Machine-learning estimates, not calculations

| crystal | theory | remark | work of separation [J m-2] |
|---|---|---|---|
| MgPd(100) on a Ta2AlC(0001) substrate | estimated r2SCAN+rVV10 | - | 4.28 |
| Pm-3m CoAl(110) on Pbam Y4C5(010) | estimated r2SCAN+rVV10 | - | 3 |
| PtTe2(0001) on a Zr5Al3C(0001) substrate | estimated r2SCAN+rVV10 | - | 2.06 |
| Cu(001) on SiO2(001) (α-cristobalite type) | estimated r2SCAN+rVV10 | this method failed a lab check: a work of adhesion's change between two substrates | 1.61 |
| TiTc(110) on a bcc W(100) substrate | estimated r2SCAN+rVV10 | - | 5.63 |
| Cr(100) on a Pt3Ge(211) substrate | estimated r2SCAN+rVV10 | - | 4.17 |
| I4/mcm Cr5B3(112) on P63/mmc Pm(0001) | estimated r2SCAN+rVV10 | - | 3.67 |
| P4/mmm NbIr(110) on R-3 Pd20Te7(11-20) | estimated r2SCAN+rVV10 | - | 3.72 |
| Er(10-11) on a hexagonal MoS2(0001) substrate | estimated r2SCAN+rVV10 | this method failed a lab check: work of separation | 2.02 |
| Pm-3n W(111) on P63/mmc AlTi4N3(0001) | estimated r2SCAN+rVV10 | - | 5.2 |
| Pd(100) on a ScAl3(111) substrate | estimated r2SCAN+rVV10 | - | 4.51 |
| SrMg2Sb2(0001) on a SrCaSi(001) substrate | estimated r2SCAN+rVV10 | - | 1.3 |
| Ta2N(10-10) on a NiGe(011) substrate | estimated r2SCAN+rVV10 | - | 2.89 |
| Mo2GaC(0001) on a Ba4As2O(001) substrate | estimated r2SCAN+rVV10 | this method failed a lab check: work of separation | 1.84 |
| K(110) on Sr-terminated cubic perovskite-structured SrVO3(001) | estimated r2SCAN+rVV10 | this method has passed no lab check, and failed one on pairs that react | 0.28 |
| ZrN(100) on a SnTe(110) substrate | estimated r2SCAN+rVV10 | this method failed a lab check: work of separation | 1.15 |
| Pbcn W2C(010) on P63/mmc RhTe(10-11) | estimated r2SCAN+rVV10 | - | 3.78 |
| Bi(0001) on Pt-terminated delafossite-structured PtCoO2(0001) | estimated r2SCAN+rVV10 | this method has passed no lab check, and failed one on pairs that react | 2.77 |
| YP(100) on a TaN(11-20) (P-62m) substrate | estimated r2SCAN+rVV10 | - | 1.15 |
| MnIr(101) on a Ni2Ge(101) substrate | estimated r2SCAN+rVV10 | - | 3.67 |
| Al(110) on a Tm(0001) substrate | estimated r2SCAN+rVV10 | - | 2.71 |
| Yb(110) on a Sc2Se3(001) substrate | estimated r2SCAN+rVV10 | this method failed a lab check: work of separation | 1.47 |
| La(111) on CrB-structured NbB(111) | estimated r2SCAN+rVV10 | this method has passed no lab check, and failed one on pairs that react | 2.97 |
| Co2AlSi2(0001) on a Ti2AlN(0001) substrate | estimated r2SCAN+rVV10 | - | 4.49 |
| Pm-3m VTc(100) on I4/mcm Fe2B(101) | estimated r2SCAN+rVV10 | - | 4.92 |
| YbIn(110) on a PtSn2(110) substrate | estimated r2SCAN+rVV10 | - | 1.89 |
| Ti2AlC(0001) on a Sm(0001) substrate | estimated r2SCAN+rVV10 | - | 2.92 |
| TcP3(100) on an AlGaN2(010) [wurtzite (10-10)] substrate | estimated r2SCAN+rVV10 | - | 2.51 |
| BaTe2(101) on an InN(10-10) substrate | estimated r2SCAN+rVV10 | - | 1.46 |
| YSi(010) on a TeO3(0001) substrate | estimated r2SCAN+rVV10 | this method failed a lab check: work of separation | 5.04 |
| SrMg(100) on a TaB2(0001) substrate | estimated r2SCAN+rVV10 | - | 3.09 |
| Zn(0001) on a Ge2Sb2Te5(0001) substrate | estimated r2SCAN+rVV10 | this method failed a lab check: work of separation | 0.5 |